Formula, Theory, Remark, Result
"KNbO3/LaLuO3 heterostructure, coherently strained to (001)-oriented KTa0.5Sb0.5O3", an ML model of a dielectric-dependent hybrid with spin–orbit coupling, this method failed a lab check, ΔE_c (LaLuO3 relative to KNbO3) 3.9 eV
β-Al1.5In0.5O3/β-Ga2O3 on β-AlGaO3(010), an ML model of a dielectric-dependent hybrid with spin–orbit coupling, this method failed a lab check, ΔE_c (β-Ga2O3 relative to β-Al1.5In0.5O3) -0.8 eV